Within ML-r2SCAN, Mg5PdAg6 [P63/mmc] is found to have a formation energy of -0.21 eV/atom.